Estimates, from a fitted model

For each compound: ML-estimated thermal conductivity [W/mK]; ML-estimated highest zone-center phonon frequency [cm⁻¹]; ML-estimated Debye temperature Θ_D [kelvin]; ML-estimated bulk modulus B [GPa]
CuWO2, 6.4, 726, 315, 180
AuP2 (gold phosphide), 2.69, 485, 284, 90
PNiRh, 21.8, 429, 399, 200
P63/mmc MoTe1.6Lu0.4, 1.75, 242, 203, 55
H2SnTeO6, 5.3, 1980, 445, 80
Na4.85Nd0.15GaGe2 (sodium neodymium gallium germanide), 1.01, 273, 254, 26
Cmcm CoSbCl2O, 1.48, 645, 209, 28
TiSiO4, 6.1, 1041, 727, 170
NbNiSb (niobium nickel antimonide), 7.7, 247, 298, 140
RbSc(MoO4)2, 2.48, 969, 273, 26
ZrRhP (zirconium rhodium phosphide), 8.2, 370, 441, 200
CsAg5S3, 0.228, 287, 164, 39
ordered Mg0.5Cd0.5CaO2, 4.52, 526, 538, 120
Pm-3m Ce3InC0.95Ga0.05, 1.64, 312, 217, 58
CuAsO2, 2.14, 743, 297, 42
La2Pt2O7 (lanthanum platinum oxide) (Fd-3m), 5.3, 667, 395, 180
lead pyroarsenate (P-1), 1.74, 884, 269, 66
Ho4S3N2, 3.42, 487, 290, 80
CdSiSb2, 4.68, 335, 223, 56
Zr6Co20As13, 2.99, 307, 392, 170
KRuO2 (potassium ruthenium oxide), 5.8, 665, 351, 100
EuPdP (europium palladium phosphide), 8.2, 252, 243, 80
LiLu0.71Y0.29F4, 3.86, 502, 373, 90
V1.13Se0.38Te1.62, 2.29, 276, 180, 40